Machine-learning estimates, not calculations

| formula | space group | case | functional | migration barrier [eV] |
|---|---|---|---|---|
| silicon carbide | #186 | cobalt interstitial migration, 4H, doubly positive | ML-r2SCAN | 2.11 |